| Compound | Symmetry | Method | Result |
|---|---|---|---|
| Y3SrAl8 | R3m, no. 160 | ML-r2SCAN | imaginary part of the interband dielectric function at 0.5 eV 68 |
| MnFe3O2N3 | P3m1, no. 156 | ML-r2SCAN | volume 11.2 Å³/atom |
| Ti4AlSnC2 | P-6m2, no. 187 | ML-r2SCAN | Pugh's ratio B/G 1.29 |
| Mg2NiS6 | R-3, no. 148 | ML-r2SCAN+rVV10 | lowest energy among non-FM spin configurations, referenced to FM -16 meV per magnetic atom |
| fcc LaH3 | - | ML-r2SCAN | daylight transmittance of a 10 nm film 38.8 % |
| NH4As4F13 | I-4, no. 82 | ML-r2SCAN | electron effective mass along the c axis 3.0 m₀ |
| Ra2ZnTeO6 | P63mc, no. 186 | ML-HSE06 | estimated fundamental gap including spin–orbit effects 3.28 eV |
| Li4Ca2Zn2TeO5 | R-3c, no. 167 | ML-r2SCAN+rVV10 and r2SCAN | electron–LO-phonon coupling constant αe 1.48 |